a film of Ti3AlC2 on Si(001), with B segregated at the interface was studied in ML-r2SCAN meta-GGA, where its interface energy per unit area equals -0.57 J/m².

Co2P on InP(110) was studied in ML-r2SCAN meta-GGA, where its interface energy per unit area equals 1.19 J/m².